ML-r²SCAN with HSE06 band edges gives a Mn dopant on a Mg site (MnMg) in MgO (remark: further charges may be stable) a (+/0) charge transition level above the VBM of 2.95 eV. ML-DD-RSH-CAM predicts that a vacant N site (VN) in C24H28N2 in P-1, triclinic (remark: further charges may be stable) has a (+/0) charge transition level above the VBM of 1.09 eV.